These calculated values have been blurred a little, so none is exact.

For reference, the approximate r²SCAN partition energy (inside Al0.25Ga0.75As less inside GaAs) for substitutional Se on the As site at the Al0.25Ga0.75As/GaAs(001) interface (1.56×10¹⁴/cm²) is about -0.02 eV.
In this work, the binding energy (positive if they attract) (between neutral defects) for Si on C's site next to interstitial C in C (Fd-3m) at the approximate HSE06 level is 0.75 eV.
For a system consisting of the Cu Σ5(310) GB with interstitial O (site 1) and substitutional S (large-volume site), the approximate r²SCAN (Ansatz, on a learned potential's structure, mesh ang: 32) segregation energy per defect is about -1.37 eV.
The approximate r²SCAN value of the unrelaxed work of separation for an AgCo gate on a-Al2O3 (remark: a learned potential made the glass) is 0.5 J/m².
The approximate r²SCAN+rVV10 prediction for the work of separation of an orthorhombic SrZnO2(001)/hexagonal MoSe2(0001) junction is 0.77 J/m².
[approximate r²SCAN with HSE06 band edges] The electron barrier for ErBi on GaN(000-1) (remark: this method failed its lab check; 4f levels left out) is -0.21 eV.
Here the binding energy (positive if they attract) (Fermi level at mid-gap) for an Y-on-Zr substitution neighboring a W-on-Hf substitution in HfZrO4 (Pc, ordered alloy) is given by approximate HSE06 as about 0.25 eV.
The predicted metastable transition level above valence band (0/-1) for an Al-on-Si substitution neighboring an Al-on-Si substitution in ZrSiO4 (I4_1/amd), using approximate HSE06, is 1.15 eV.
The table lists the approximate r²SCAN+rVV10 with HSE06 band edges valence offset (film less substrate) for orthorhombic BaB2Se6(001) deposited on cubic GaN(110) as about 0.53 eV.
The approximate HSE06 number for the metastable transition level above valence band (-1/-2) of a H interstitial defect neighboring a Si-on-N antisite in β-Si3N4 is 3.63 eV.
The approximate r²SCAN result for the partition energy (inside AlN less inside GaN) of substitutional Se on the N site at the AlN/GaN(0001) interface (2.85×10¹⁴/cm²) is about 0.89 eV.
Entry for Ga on Zr's site next to Ta on Zr's site in monoclinic ZrO2 (P21/c) (remark: the host may rearrange around Ga_Zr–Ta_Zr(+2); the host may rearrange around Ga_Zr(+1)): approximate PBE0 binding energy (positive if they attract) (Ga_Zr(+1) + Ta_Zr(+1) → Ga_Zr–Ta_Zr(+2)) = 0.1 eV.
We report the approximate HSE06 metastable transition level below conduction band (+1/0) for a H interstitial defect neighboring a N-on-O substitution in θ-Al2O3 (C2/m) as about 6.48 eV.
Here the migration barrier (along [0 1 0]) for diffusion of the Sn_Al-v_Al complex in θ-Al2O3 (C2/m, 2- charge state) (remark: The r2SCAN search in the smaller supercell gave a path whose top lies 0.3 eV above this path's highest saddle in that same cell) is given by approximate HSE06 as about 2.43 eV.
Result for Hf2Cu in contact with Ge(110) (remark: this method failed its lab check), approximate r²SCAN with HSE06 band edges level, electron barrier: 0.29 eV.
